Neural-network predictions for known or invented materials (not simulated directly).

[ML-HSE06 + SOC] GaAs1−xPx (x = 0.25)/AlxGa1−xAs (x = 0.125) heterojunction on AlAs0.9375P0.0625(001) (remark: this method failed a lab check): valence band step from Al0.125Ga0.875As to GaAs0.75P0.25 = 0.00 eV
[ML-DFT (r2SCAN)] amorphous SiO2–Y2O3–Ta2O5 (78.8 mol% SiO2, 15.8 mol% Y2O3, 5.5 mol% Ta2O5) (remark: a learned potential made the glass): predicted bandgap with tail states = 4.32 eV
[ML-r2SCANh] tetragonal HfAl3Cu4Te9 in P-4m2, tetragonal (remark: without LO-TO splitting): highest Γ-point phonon frequency = 332 cm^-1
[ML-r2SCAN with HSE06's shift] amorphous Ge37Te45Se18 (at.%) (remark: a learned potential made the glass; this method failed a lab check): predicted band gap energy by the Tauc method = 0.61 eV
[ML-DFT (r2SCAN)] orthorhombic Ba2Pd2C in Immm, orthorhombic: shear elastic modulus = 17.3 GPa
[ML-r2SCAN with HSE06 band edges] orthorhombic TiSn3O8 in Immm, orthorhombic, vanadium-for-Ti substitution, optimal growth conditions for forming the defect (remark: further charges may be stable): defect formation energy E^f for a mid-gap Fermi level = 0.10 eV
[ML-DFT (r2SCAN)] Al dissolved in Rh at 550 K: ΔG_seg at grain boundaries = -0.18 eV
[ML-r2SCAN+rVV10] Na3Sr2PaSe6 in C2/m: effective mass of holes = 2.23 m₀